Machine-learning estimates for real and hypothetical materials.

When Sr3ScCr2Cu3O9 (#63) is calculated with ML-DFT-HSE06, the E_form is -2.27 eV/atom.
We ran ML-r²SCAN+U on calcium cobalt tin oxide (CaCoSnO4) (#74) and found that its predicted energy band gap is 2.02 eV.
When intermetallic MgIrSn4 (#140) is calculated with ML-DFT-HSE06, the predicted energy band gap is 0.00 eV.
We ran ML-r²SCAN+rVV10 with HSE06 band edges on Fm-3m NaBr(110) on P63cm YInO3(10-10) and found that its VBM of NaBr relative to YInO3 is -0.17 eV.
When a (100) slab of MgSbSn2 (#62) is calculated with ML-DFT-r2SCAN, the electron work function is 4.23 eV.
We ran ML-DFT-HSE06 on gallium rhodium oxide (Ga3RhO6) (#2) and found that its high-frequency dielectric constant ε_∞ is 4.21.
We ran ML-DFT-r2SCAN on Ba3Mn3Hg2As3 (P4/nmm) and found that its E_form is -0.82 eV/atom.
When a-B29.5Ca6.5Si4.4O59.6 is calculated with ML-r²SCAN+rVV10 (remark: a learned potential made the glass), the ρ is 2.27 g/cm3.
When a (101) slab of PtTeSe4 (#12) is calculated with ML-r²SCAN+rVV10, the E_surf is 0.31 J m-2.
When MgZnSe2 (I4/mmm) is calculated with ML-DFT-HSE06, the high-frequency dielectric constant ε_∞ is 6.02.
When a Ti4P3 contact on diamond(001) is calculated with ML-r²SCAN with HSE06 band edges (remark: this method failed a lab check), the n-SBH is 3.95 eV.
When MgS0.375Se0.625/In0.375Ga0.625P on InP(001) is calculated with ML-HSE06 with spin–orbit coupling (remark: this method failed a lab check), the VBM of MgS0.375Se0.625 relative to In0.375Ga0.625P is -1.64 eV.
When V2W2GaN3 (P63/mmc) is calculated with ML-DFT-r2SCAN, the shear modulus G is 149 GPa.
We ran ML-DFT-r2SCAN on a-Si24.9Y6.1Mg5O64 (remark: a learned potential made the glass) and found that its predicted E_g (with band tails) is 4.65 eV.
When the (31-3) surface of La2ScAu2 (C2/m) is calculated with ML-DFT-r2SCAN, the E_surf is 0.92 J m-2.
We ran ML-r²SCAN+rVV10 on Ba3SrSi60 (C2221) and found that its shear modulus G is 60 GPa.